Machine-learning estimates, not calculations

[surrogate HSE06 hybrid DFT] zinc-blende InP (space group No. 216), pair made of La substituting for In and N substituting for P: association energy for La(In)^{×} + N(P)^{×} -> (La(In)-N(P))^{×} (positive means attraction) = 0.47 eV
[estimated HSE06 hybrid DFT] α-quartz SiO2, pair made of Sr substituting for Si and interstitial Si (remark: shallow levels aren't counted): (+/0) defect level above the top of the valence band = 3.41 eV
[ML-HSE06 hybrid DFT] diamond cubic Si (space group No. 227), pair made of Ni at an interstitial site and O at an interstitial site: association energy for Ni(i)^{×} + O(i)^{×} -> (Ni(i)-O(i))^{×} (positive means attraction) = 0.36 eV
[surrogate r2SCAN meta-GGA] polar orthorhombic HfO2 (space group No. 29), migration of the Si(O)–v(O) pair, net charge 0: migration barrier = 2.25 eV
[ML-predicted HSE06 hybrid DFT] HfZrO4 (space group Pc), Ag on Zr's site next to a vacancy of Zr, an ordered alloy: association energy for EF at midgap (positive means attraction) = -1.18 eV
[estimated r2SCAN meta-GGA] hexagonal La2O3 (space group No. 164), C interstitial migration, doubly positive: migration barrier = 1.44 eV
[estimated HSE06 hybrid DFT] zinc-blende ZnSe, pair made of C substituting for Se and Cu substituting for Zn: association energy for C(Se)′ + Cu(Zn)′ -> (C(Se)-Cu(Zn))′′ (positive means attraction) = -0.2 eV
[ML-estimated HSE06 hybrid DFT] anatase TiO2 (space group No. 141), pair made of Te substituting for O and a missing O atom: association energy for neutral defects (positive means attraction) = 0.55 eV
[estimated r2SCAN meta-GGA] zinc-blende ZnTe (space group No. 216), Sn interstitial migration, doubly positive: migration barrier = 1.09 eV
[ML-predicted HSE06 hybrid DFT] wurtzite GaN (space group P63mc), Sn on Ga's site next to interstitial Li (remark: shallow levels aren't counted): (2+/0) defect level below the bottom of the conduction band = 0.16 eV
[ML-HSE06 hybrid DFT] InGaZnO4 (space group No. 10), pair made of Si substituting for Zn and vanadium at an interstitial site, ordered alloy phase (remark: shallow levels aren't counted): (4+/3+) defect level above the top of the valence band = 1.85 eV
[ML-estimated HSE06 hybrid DFT] β-Ga2O3, pair made of As substituting for Ga and Ca substituting for Ga (remark: shallow levels aren't counted): (2+/+) defect level below the bottom of the conduction band = 3.94 eV
[ML-estimated HSE06 hybrid DFT] beta-Si3N4 (space group No. 176), pair made of Na substituting for Si and a Si-on-N antisite defect: association energy for Na(Si)′′ + Si(N)^{•} -> (Na(Si)-Si(N))′ (positive means attraction) = 3.87 eV
[surrogate HSE06 hybrid DFT] diamond (C), pair made of Mn at a substitutional site and Se at a substitutional site (remark: shallow levels aren't counted): (0/-) defect level below the bottom of the conduction band = 0.8 eV
[surrogate HSE06 hybrid DFT] wurtzite BeO, pair made of N substituting for O and P substituting for Be: association energy for N(O)′ + P(Be)′′′ -> (N(O)-P(Be))′′′′ (positive means attraction) = -0.83 eV
[ML-estimated HSE06 hybrid DFT] cubic Sc2O3, pair made of Al substituting for Sc and Y substituting for Sc (remark: shallow levels aren't counted): (0/-) defect level above the top of the valence band = 5.6 eV
[ML-r2SCAN meta-GGA] SnO2 (space group P42/mnm), Fe migration by the vacancy mechanism, rutile, on Sn's site, paired with a vacancy of Sn, charge -4: migration barrier = 2.51 eV
[surrogate r2SCAN meta-GGA] zinc-blende ZnS (space group No. 216), Ti interstitial migration, net charge +4: migration barrier = 2 eV
[ML-predicted HSE06 hybrid DFT] baddeleyite (ZrO2), pair made of In substituting for Zr and Si substituting for Zr: association energy for In(Zr)′ + Si(Zr)′′ -> (In(Zr)-Si(Zr))′′′ (positive means attraction) = -0.1 eV
[ML-HSE06 hybrid DFT] corundum (Al2O3), pair made of F substituting for O and Cl at an interstitial site (remark: shallow levels aren't counted): (+/0) defect level above the top of the valence band = 3.75 eV
[surrogate HSE06 hybrid DFT] cubic BAs, pair made of N substituting for As and N substituting for As: association energy for N(As)′ + N(As)^{×} -> (N(As)-N(As))′ (positive means attraction) = 0.26 eV
[estimated HSE06 hybrid DFT] α-quartz GeO2 (space group P3121), Al on Ge's site next to interstitial Li: association energy for EF at the CBM (positive means attraction) = 0.14 eV
[ML-predicted HSE06 hybrid DFT] diamond-cubic Ge (space group No. 227), Zn–vacancy pair (remark: shallow levels aren't counted): (2-/3-) defect level below the bottom of the conduction band = 0.11 eV
[ML-r2SCAN meta-GGA] wurtzite ZnO (space group No. 186), Ga interstitial migration, singly positive: migration barrier = 0.83 eV